In2O3–ZnO–BaO glass (57.5 mol% In2O3, 31.5 mol% ZnO, 11 mol% BaO) was studied in ML-r²SCAN (remark: a learned potential made the glass), where its static dielectric constant equals 15.3.
Si0.56La0.3Mg0.14O1.26N0.3 glass was studied in ML-r²SCAN (remark: a learned potential made the glass), where its static dielectric constant equals 12.5.
Within ML-r²SCAN, amorphous B66Si34 oxynitride with 47% N (remark: a learned potential made the glass) is found to have a static dielectric constant of 4.69.
Within ML-r²SCAN, ZrO2–Ta2O5–SiO2 glass (59.8 mol% ZrO2, 22 mol% Ta2O5, 18.3 mol% SiO2) (remark: a learned potential made the glass) is found to have a static dielectric constant of 17.5.
Nb2O5–BaO glass (75.4 mol% Nb2O5, 24.6 mol% BaO) was studied in ML-r²SCAN (remark: a learned potential made the glass), where its static dielectric constant equals 22.2.
Within ML-r²SCAN, Ta2O5–In2O3–BaO glass (44.1 mol% Ta2O5, 25.4 mol% In2O3, 30.5 mol% BaO) (remark: a learned potential made the glass) is found to have a static dielectric constant of 16.4.
Within ML-r²SCAN, SiO2–B2O3–P2O5 glass (69.3 mol% SiO2, 20.3 mol% B2O3, 10.5 mol% P2O5) (remark: a learned potential made the glass) is found to have a static dielectric constant of 3.85.
Hf19As11S70 glass (at.%) was studied in ML-r²SCAN (remark: a learned potential made the glass), where its static dielectric constant equals 11.4.
PbO–Bi2O3–TeO2 glass (66.7 mol% PbO, 17 mol% Bi2O3, 16.4 mol% TeO2) was studied in ML-r²SCAN (remark: a learned potential made the glass), where its static dielectric constant equals 19.9.
Within ML-r²SCAN, amorphous Al64Mg18P18 oxide (remark: a learned potential made the glass) is found to have a static dielectric constant of 7.39.
In2O3–ZnO–SiO2–SnO2 glass (57.5 mol% In2O3, 15.7 mol% ZnO, 14.2 mol% SiO2, 12.6 mol% SnO2) was studied in ML-r²SCAN (remark: a learned potential made the glass), where its static dielectric constant equals 14.9.
Within ML-r²SCAN, C30Si70 glass (2.644 g/cm3) (remark: a learned potential made the glass) is found to have a static dielectric constant of 17.5.